Estimated by a model fitted to DFT

Crystal & Method & Remark & Work of separation [J m⁻²] \\
\hline
hexagonal Ta$_3$AlC$_2$(0001)/cubic zinc selenide (111)A interface & ML-r2SCAN+rVV10 & this method failed a lab check: work of separation & 2 \\